Approximate values from a learned model

| crystal | space group | theory | shear modulus [GPa] |
|---|---|---|---|
| monoclinic Be2Cd7Ga2Sb2O17 | C2/c | ML-r²SCAN | 56 |